Approximate values from a learned model for possibly hypothetical materials.

At the ML-r²SCAN+U shifted to the HSE06 gap level, Hg₂PbF₆ (P4₂/mnm) shows an onset of direct absorption at 1 per μm of 3.88 eV.

According to ML-r²SCAN+U shifted to the HSE06 gap, Rb4Lu4Mn3FeO12 (P-1) has an onset of direct absorption at 1 per μm of 3.03 eV.